C6H9PO6 [R3c]
functional: ML-HSE
estimated band gap with SOC: 7.09 eV

CuHg2AlS4 [I-4]
functional: ML-HSE
estimated band gap with SOC: 1.30 eV